Surrogate-model predictions

CSi (#216), Ta_{i} migration, 3C, +2 charge state | ML-r2SCAN | migration barrier 1.87 eV
SeZn (#216), Fe_{i} migration, zinc-blende, +2 charge state | ML-predicted HSE06 | migration barrier 0.67 eV
Al2O3 (#12), Cd–vacancy pair moving on the Al sublattice, θ-phase, -4 charge state | ML-r2SCAN | migration barrier 2.39 eV
SZn (#216), Si_{i} migration, zinc-blende, neutral | ML-estimated r2SCAN | migration barrier 0.82 eV
MgO (#225), Cl–vacancy pair moving on the O sublattice, rock-salt, +3 charge state | ML-estimated r2SCAN | migration barrier 2.33 eV
NTa (#187), Zn–vacancy pair moving on the N sublattice, WC-type | ML-estimated r2SCAN | migration barrier 4.73 eV
HfO2 (Pca21), In migration by the vacancy mechanism, polar orthorhombic, on Hf's site, paired with a vacancy of Hf, charge -5 | ML-estimated HSE06 | migration barrier 2.48 eV
O2Ti (#141), Co_{i} migration, anatase, +2 charge state | ML-estimated HSE06 | migration barrier 0.87 eV
MoS2 (#194), Br_{i} migration, bulk 2H, +3 charge state | estimated HSE06 | migration barrier 1.04 eV
AlN (P63mc), Fe migration by the interstitial mechanism, wurtzite, charge +1 | surrogate HSE06 | migration barrier 1.25 eV
O3Sc2 (#206), Ta–vacancy pair moving on the Sc sublattice, bixbyite, -1 charge state | ML-r2SCAN | migration barrier 3.48 eV
LiO3Ta (#161), Ca_{i} migration, rhombohedral, +2 charge state | ML-predicted HSE06 | migration barrier 1.97 eV
CaF2 (#225), Hf_{i} migration, fluorite-type, +4 charge state | estimated HSE06 | migration barrier 3.02 eV
Cu2O (#224), Ta_{i} migration, cuprite, neutral | ML-predicted HSE06 | migration barrier 1.07 eV
La2O3 (#164), Zr_{i} migration, hexagonal, +4 charge state | ML-HSE06 | migration barrier 1.63 eV
ZrN (Fm-3m), Se migration by the vacancy mechanism, rock-salt, on Zr's site, paired with a vacancy of Zr | estimated r2SCAN | migration barrier 3.31 eV